# Properties predicted by machine learning for possibly hypothetical materials

ML-r2SCAN gives BaTi on amorphous HfSiO4 (remark: a learned potential made the glass) a unrelaxed work of separation of 2.52 J/m².

ML-r2SCAN predicts that a Bi₃Ta gate electrode on a-ZrO₂ (remark: a learned potential made the glass) has a unrelaxed work of separation of 0.28 J/m².

ML-r2SCAN gives a NbV gate electrode on a-SiO₂ (remark: a learned potential made the glass) a unrelaxed work of separation of 2.38 J/m².

ML-r2SCAN predicts that a BaCu gate electrode on a-Al₂O₃, with 7 O/nm² at the interface (remark: a learned potential made the glass) has a unrelaxed work of separation of 2.27 J/m².